Neural-network predictions (not first-principles results)

We ran ML-r2SCAN+rVV10 on CCl3F (space group Pnma) and found that its mean electron mass is 3.0 electron masses.

We ran ML-DFT-r2SCAN on K3Cu5Pd2Au3 (space group Pmmn, orthorhombic) and found that its bulk modulus is 46.7 GPa.